Within an ML model of a learned potential, glassy S$_{0.62}$Ge$_{0.2}$As$_{0.18}$ is found to have a volumetric mass density of 2.70 g/cm3. a solid solution of nickel in titanium at a temperature of 900 K was studied in ML-r²SCAN, where its Gibbs energy of GB segregation equals -0.63 eV. Within ML-r²SCANh, CdSiHgP$_4$ (I$\bar{4}$2d) (remark: without LO-TO splitting) is found to have a highest phonon wavenumber at q = 0 (without LO–TO splitting) of 511 cm^-1. Within ML-r²SCAN+rVV10, the (101) surface plane of KAgZnSbP (P4/nmm) is found to have a work function φ of 2.85 eV. Within ML-r²SCAN+rVV10, Sr$_2$GeSe$_4$(100) with a NaAlF$_4$(010) overlayer (remark: this method failed a lab check) is found to have a work of separation W$_{sep}$ of 0.47 J m-2. glassy W$_{0.61}$Ta$_{0.39}$O$_{2.81}$ was studied in ML-r²SCAN with HSE06's shift (remark: a learned potential made the glass; this method failed a lab check), where its predicted optical band gap E$_g$ from the Tauc plot equals 4.05 eV. RhCN$_2$ (P6$_3$/mmc) was studied in ML-r²SCAN, where its formation energy per atom equals 0.22 eV/atom. the CoCl$_2$ bilayer was studied in ML-r²SCAN+rVV10 (remark: this method failed a lab check), where its ideal work of separation equals 0.207 J m-2. Sr$_2$Zr$_5$Ga$_3$Pd$_6$S$_9$ (Cm) was studied in ML-r²SCAN, where its predicted VBM–CBM gap equals 0.00 eV. Within ML-r²SCAN, Zr$_4$Sb$_2$NP (P$\bar{3}$m1) is found to have a predicted VBM–CBM gap of 0.00 eV. BaVF$_5$ (C2/c) was studied in ML-HSE06, where its predicted VBM–CBM gap equals 3.74 eV. Within ML-r²SCAN, the (201) surface of Nb2Co2Au (P4/mbm) is found to have a surface energy of 2.20 J m-2. LaFe$_4$B$_4$ (P4$_2$/n) was studied in ML-r²SCAN, where its plasma energy equals 1.08 eV. Within ML-r²SCAN, AlTl$_2$Ge$_2$BS$_6$ (P2$_1$) (temperature: 300) is found to have an isotope-pure κ$_{ph}$ at T = 300 K, averaged over directions (BTE, r2SCAN) of 0.43 W/m-K. Within ML-HSE06, H vacancy in Bi(HSO3)(SO3) (Cc) (remark: further charges may be stable) is found to have a (1+/0) defect level above the top of the valence band of 0.70 eV. Within ML-r²SCAN, UMn$_2$As$_2$ (I4/mmm) (remark: without LO-TO splitting) is found to have a highest phonon wavenumber at q = 0 (without LO–TO splitting) of 233 cm^-1.